These calculated values have been blurred a little, so none is exact.

For the transition level above valence band (+3/+2) for N_{O}-Si_{Sc} in cubic scandium sesquioxide, the approximate PBE0 value is about 2.36 eV.
In this work, the transition level above valence band (+1/0) for the point defect Al_{Sn} in rutile tin(IV) oxide at the approximate PBE0 level is 0.55 eV.
Our approximate PBE0 estimate of the transition level above valence band (+1/0) for Al_{Sn}-F_{O} in rutile tin(IV) oxide is 0.09 eV.
Question: For Si_{Hf}-W_{Hf} in ordered Hf0.5Zr0.5O2 (#7, an ordered alloy) (remark: some electrons of Si_Hf–W_Hf(-3) may be the host's own; some electrons of Si_Hf–W_Hf(-6) may be the host's own; Si_Hf–W_Hf(-6) may not be converged; the host may rearrange around Si_Hf–W_Hf(-6)), what is the transition level above valence band (-3/-6) in approximate PBE0? Answer: about 5.2 eV.
Based on approximate HSE06, the transition level above valence band (0/-1) for the point defect Al_{Hf} in ferroelectric orthorhombic hafnium(IV) oxide is estimated at 1.0 eV.
In the case of Ga on Mg's site next to Li on Mg's site in MgO (Fm-3m), the transition level above valence band (0/-2) from approximate PBE0 is 6.9 eV.
For a system consisting of Fe_{Ga}-N_{O} in monoclinic gallium sesquioxide, the approximate r²SCAN transition level above valence band (+1/0) is about 0.90 eV.
The approximate PBE0 transition level above valence band (-1/-2) for Si_{Hf}-Ta_{Hf} in hafnium(IV) oxide (#29) is 5.6 eV.
For S on N's site next to S on N's site in wurtzite AlN (P63mc), we find the approximate HSE06 transition level above valence band (+1/0) to be 5.5 eV.
For the transition level above valence band (+2/0) of As on Si's site next to P on Si's site in 4H-SiC (P63mc), approximate r²SCAN yields 2.70 eV.
Note that the approximate HSE06 transition level above valence band (+1/0) for a vacancy of C next to a vacancy of C in 4H-SiC (P63mc) is about 1.3 eV.
Note that the approximate PBE0 transition level above valence band (-5/-7) for C_{Al}-V_{Al} in corundum (aluminum(III) oxide) (remark: C_Al–v_Al(-5) may not be converged; the host may rearrange around C_Al–v_Al(-7); C_Al–v_Al(-7) may not be converged) is 7.54 eV.
The predicted transition level above valence band (+4/+3) for S_{N}-V_{N} in 2H-aluminium nitride (remark: S_N–v_N(+4) may not be converged), using approximate PBE0, is 0.37 eV.
